| crystal | space group | theory | predicted band gap [eV] |
|---|---|---|---|
| Li2Cu2USe4 | C2/m, monoclinic | ML-r2SCAN meta-GGA | 0.38 |